ML estimates for known or invented materials:

## HfZrTiAg$_9$ in #160
ML-DFT (r2SCAN) results
smallest intraband plasma frequency: 2.73 eV

## LaRu$_2$Mg in #194
ML-DFT (r2SCAN) results
smallest intraband plasma frequency: 2.48 eV

## SrCaPd2Sn2 in P-3m1
ML-DFT (r2SCAN) results
smallest intraband plasma frequency: 3.02 eV

## Hf$_6$Zr$_2$Nb$_3$Co$_4$Si in #121
ML-DFT (r2SCAN) results
smallest intraband plasma frequency: 1.73 eV

## Rh8Ag in I4/mmm
ML-DFT (r2SCAN) results
smallest intraband plasma frequency: 4.77 eV

## NbFeMgPt in #119
ML-DFT (r2SCAN) results
smallest intraband plasma frequency: 2.35 eV

## Th$_4$AlSnC$_2$ in #187
ML-DFT (r2SCAN) results
smallest intraband plasma frequency: 1.74 eV

## Li$_2$Hf$_{15}$Al$_3$C$_5$ in #164
ML-DFT (r2SCAN) results
smallest intraband plasma frequency: 1.44 eV

## GaSn$_3$Se$_6$ in #148
ML-DFT (r2SCAN) results
smallest intraband plasma frequency: 1.56 eV

## Y$_6$TiTe$_2$ in #189
ML-r2SCAN+rVV10 results
smallest intraband plasma frequency: 1.24 eV

## Na$_2$SrZnPPd$_8$ in #62
ML-DFT (r2SCAN) results
smallest intraband plasma frequency: 2.20 eV

## Ba$_2$Na$_4$Sb$_4$Au in #46
ML-r2SCAN+rVV10 results
smallest intraband plasma frequency: 0.57 eV

## BaTi6Cu2Bi6 in Fddd
ML-DFT (r2SCAN) results
smallest intraband plasma frequency: 0.93 eV

## AgAl$_3$ in #194
ML-DFT (r2SCAN) results
smallest intraband plasma frequency: 7.94 eV

## Y$_4$AgIn$_3$ in #123
ML-DFT (r2SCAN) results
smallest intraband plasma frequency: 2.89 eV

## CrNiZn in Pnma
ML-DFT (r2SCAN) results
smallest intraband plasma frequency: 2.01 eV